P-3m1 Hf2N2S(0001) on P63/mmc CuAlO2(11-20), fit 3 by ML-r2SCAN+rVV10 => interface dipole 0.71 eV